compound, space group, functional, modulus of rigidity (G) [GPa]
orthorhombic CsLiTaTe3, "Cmcm, orthorhombic", ML-r2SCAN+rVV10, 13.6